Crystal & Space group & Case & Method & Result \\
\hline
(011) Ga$_{2}$IMoO$_{8}$Sb surface & #73 & from the bulk band edges & ML-r²SCAN & electron affinity χ 4.71 eV \\
Al4Se2S & R-3m & - & ML-r2SCAN+rVV10 & interband ε$_{2}$ at 2 eV 8.1 \\
Ga$_{6}$CuPd$_{2}$ & #164 & - & ML-r²SCAN & volume-normalized absorption cross section of a small nanosphere in water (700–1350 nm) 2.51 μm²/μm³ \\
CaBa3Ru & Pm-3m & - & ML-r²SCAN & dip position in the reflection spectrum 473 nm \\
Tl3Ge2Cl7 & I4/mmm & - & ML-r2SCAN+rVV10 & m$_{n}$* parallel to the (001) plane 0.190 m₀ \\
RhPd$_{2}$NbTa$_{7}$Mg$_{3}$ & #12 & - & ML-r²SCAN & interband ε$_{2}$ at 2 eV 24.9 \\
Mo$_{2}$LuNaO$_{8}$ & #82 & - & ML-r²SCAN & sum of IR intensities 9223 km/mol \\
BaNa2Br2Cl2 & P-421m & - & ML-r2SCAN+rVV10 shifted to the HSE06 gap & static refractive index n(0) 1.71 \\
As$_{2}$O$_{9}$Se$_{2}$ & #92 & - & ML-r²SCAN & hole effective mass along the c axis 4.6 m₀ \\
Cu$_{2}$U$_{2}$La$_{2}$Sb & #139 & - & ML-r2SCAN+rVV10 & v$_{t}$ 1.77 km/s \\
Ir$_{5}$Ti$_{4}$Y & #123 & - & ML-r²SCAN & figure of merit ρ$_{0λ}$ 13.9 ×10⁻¹⁶ Ω m² \\
AlLiK$_{2}$H$_{6}$ & #164 & - & ML-r²SCAN & Young's modulus (Y) 41.9 GPa \\
Al$_{4}$Pd$_{4}$Y$_{3}$ & #71 & - & ML-r²SCAN & imaginary part of the relative permittivity at 633 nm 14.6 \\
Sn$_{2}$CoY & #2 & - & ML-r²SCAN & elastic tensor component C$_{12}$ 53 GPa \\
V$_{2}$HfSrO$_{8}$ & #164 & - & ML-r²SCAN & elastic tensor component C$_{13}$ 54 GPa \\
R-3c AlF3(10-11) on Cmcm BaZnOS(010) & - & - & ML-r2SCAN+rVV10 with HSE06 band edges & conduction band discontinuity ΔE$_{c}$ (positive if higher in AlF$_{3}$) 1.94 eV \\